Surrogate-model predictions

Within ML-HSE06, Lu on Hf's site next to P on O's site in monoclinic HfO2 (remark: shallow levels aren't counted) is found to have a transition level above valence band (0/-2) of 2.82 eV. Within surrogate HSE06, Ca on Mo's site next to Zr on Mo's site in 2H-MoS2 (remark: shallow levels aren't counted) is found to have a transition level above valence band (0/-1) of 0.04 eV. Within ML-predicted HSE06, an extra, interstitial Li atom beside a B atom occupying a W site in 2H-WS2 (P63/mmc) (remark: shallow levels aren't counted) is found to have a ε(-1/-2) − E_V of 0.59 eV. Within ML-estimated HSE06, the Ag_C-S_C pair in diamond (remark: shallow levels aren't counted) is found to have a thermodynamic +1/0 level above the valence band of 1.9 eV.